crystal & symmetry & method & result \\
\hline
barium tungstate (BaWO₄) & P2/c, #13 & ML-DFT-r2SCAN & mean linear thermal expansion at 300 K 11.7 ppm/K \\
V₄ZnAuN₄ & R3̄m, #166 & ML-r2SCAN, quasi-harmonic to first order & mean linear thermal expansion at 300 K by r2SCAN 9.2 10⁻⁶/K \\
FeCo₃B₄ & Imm2, #44 & ML-r2SCAN, quasi-harmonic to first order & mean linear thermal expansion at 300 K by r2SCAN 7.8 10⁻⁶/K \\
NaAg3Sc4S8 & R-3m & ML-r2SCAN+rVV10, quasi-harmonic to first order & mean linear thermal expansion at 300 K by r2SCAN 17.1 10⁻⁶/K \\
TbLaO₃ & C2/c, #15 & ML-r2SCAN, quasi-harmonic to first order & mean linear thermal expansion at 300 K by r2SCAN 7.3 10⁻⁶/K \\
TmFe₆Sn₆ & P6/mmm, #191 & ML-r2SCAN, quasi-harmonic to first order & mean linear thermal expansion at 300 K by r2SCAN 14.3 10⁻⁶/K \\
ZnH2C4O4 & P1 & ML-DFT-r2SCAN & mean linear thermal expansion at 300 K 12.7 ppm/K \\
Rh4InGe3 & Imm2 & ML-r2SCAN, quasi-harmonic to first order & mean linear thermal expansion at 300 K by r2SCAN 10.2 10⁻⁶/K \\
Ge₂PtSe₄S₂ & R3, #146 & ML-r2SCAN, quasi-harmonic to first order & mean linear thermal expansion at 300 K by r2SCAN 10.0 10⁻⁶/K \\
ThAl₄Si₂ & Cmmm, #65 & ML-DFT-r2SCAN & mean linear thermal expansion at 300 K 14.0 ppm/K \\
Ta₆Y₈Si₁₅ & Fm3̄m, #225 & ML-r2SCAN, quasi-harmonic to first order & mean linear thermal expansion at 300 K by r2SCAN 8.5 10⁻⁶/K \\
Mo3P2 & Pnma & ML-r2SCAN, quasi-harmonic to first order & mean linear thermal expansion at 300 K by r2SCAN 7.0 10⁻⁶/K \\
Ho2TiAl & Fm-3m & ML-DFT-r2SCAN & mean linear thermal expansion at 300 K 10.9 ppm/K \\
K2BaNb2O7 & I4/mmm & ML-DFT-r2SCAN & mean linear thermal expansion at 300 K 14.3 ppm/K \\
zinc metatitanate (ZnTiO₃) & R3c, #161 & ML-DFT-r2SCAN & mean linear thermal expansion at 300 K 8.2 ppm/K \\
Ag3VO4 & P212121 & ML-DFT-r2SCAN & mean linear thermal expansion at 300 K 11.2 ppm/K \\